Surrogate-model predictions

formula	case	method	remark	result
wurtzite AlN	migration of the Hf_Al–V_Al pair, -2 charge state	estimated DFT-r2SCAN	-	migration barrier 2.74 eV
corundum (Al2O3)	Na substitutional on Al adjacent to a Cu interstitial defect	ML-estimated DFT-HSE06	shallow levels aren't counted	transition level (−/3−) above E_v 7.88 eV